Machine-learning estimates, not calculations

GaAs(110) (F-43m) covered by HfN(100) (Fm-3m)
functional: ML-r2SCAN+rVV10
remark: this method failed a lab check: work of separation
interfacial work of separation: 1.53 J m-2